Machine-learning estimates, not calculations

According to ML-estimated HSE06, Al on C's site next to Sb on Si's site in 3C-SiC (remark: shallow levels aren't counted) has a ε(+2/+1) above the valence band maximum of 0.46 eV.

According to ML-estimated HSE06, Al on the Hf sublattice immediately neighbouring one Cr atom in an interstitial position in monoclinic HfO2 (P21/c) (remark: shallow levels aren't counted) has a transition level below conduction band (+3/+2) of 4.16 eV.